Crystal  Space group  Functional  Absorptive part ε_2 of the interband dielectric function averaged from 800 to 2500 nm
rhombohedral La2Pd3Si  R-3m  ML-r²SCAN  36.3
NdAu9Ga2  R-3m  ML-r²SCAN  50.4
LaRuPtGe2  P4/nmm  ML-r²SCAN  30.7
trigonal Lu3Al2Si3B4Pb3  P-3m1  ML-r²SCAN  27.8
cubic Mg2ZnGa4  Fm-3m  ML-r²SCAN  62.3
TaV4Mo5  P4/mmm  ML-r²SCAN  35.2
hexagonal Y2Au3Ga6  P-62m  ML-r²SCAN  38.8
HoPdSn11  C2/m  ML-r²SCAN  84.6
monoclinic GeTaS4  P2/m  ML-r²SCAN+rVV10  4.9
hexagonal Zr3Rh2IrGa3  P-62m  ML-r²SCAN  26.6
tetragonal ZrAg4In5  P4/mmm  ML-r²SCAN  49.4
tetragonal Sr6Ti3Ga3P3O14  P4/nmm  ML-r²SCAN  2.2